{"formula": "Hf6Rh5Ag", "sg": "P3m1", "xc": "ML-r2SCAN meta-GGA", "plasma frequency along the direction where it is lowest [eV]": 3.04}
{"formula": "C6H4RaN2O5", "sg": "P-1", "xc": "ML-r2SCAN+rVV10", "66 component of the elastic stiffness tensor in Voigt notation [GPa]": 13.4}
{"formula": "BaZnF4 (010) covered by As2Se3 (010)", "xc": "ML-r2SCAN+rVV10", "shortest nearest-neighbour distance across the interface [Å]": 2.95}
{"formula": "Ag2Sr2Po2O", "sg": "C2/m", "xc": "ML-r2SCAN + spin-orbit coupling", "spin-splitting strength α in the conduction band [eV Å]": 0.0000}